The following values are all machine-learning estimates of the named functional's results, rather than calculations or measurements. Some random noise has been added.

For the sequential binding energy (energy with which the preformed neutral cluster holds one further neutral interstitial) of the Ge4V complex in diamond cubic silicon (Fd-3m) with an extra ruthenium atom between lattice sites attached, surrogate HSE yields 3.4 eV.
The surrogate HSE binding energy E$_b$ for neutral defects (> 0 is attractive) for a Mn–Zn defect pair ($\mathrm{Mn_{i}}$–$\mathrm{Zn_{Si}}$) in zincblende SiGe (an ordered alloy) is about 2.1 eV.
What does surrogate r²SCAN give for the minimum segregation energy (interface minus semiconductor interior, at the most favourable site) of interstitial chromium placed at the YPd3-on-Si (001) interface (remark: an idealized interface)? -1.70 eV.
Our surrogate r²SCAN estimate of the interface segregation energy for carbon at a site normally held by Si located at the Si (110)/RhSi boundary (remark: an idealized interface) is -0.17 eV.
Note on a film of Ir (111) on KCl (001) with sulfur impurities at 3.1e14 cm⁻² at the interface (remark: this method failed a lab check: a work of adhesion's change between two substrates): interfacial work of separation with surrogate r2SCAN+rVV10 is 0.6 J/m2.
The impurity-modified work of separation for the interface between CuAu (101) and Zr-terminated ZrB2 (0001) containing chlorine at 2/3 monolayer coverage (remark: this method has passed no lab check, and failed one on pairs that react), according to surrogate r2SCAN+rVV10, is about 0.43 J/m2.
If you need the pair stabilization energy (energy saved by combining two neutral defects into a neutral complex) for the Fe_W substitutional defect immediately neighbouring a vacancy left by a missing S atom in monolayer WS2, surrogate HSE gives about 1.72 eV.
For Sn (100) on LaOBr (001) with 3.9e14 nitrogen atoms per square centimetre trapped beneath the film (remark: not checked against measurements), the work of separation (relaxed separated slabs minus the joined interface, per unit area, with the impurity on its preferred side) expected from surrogate r²SCAN is 0.2 J/m2.
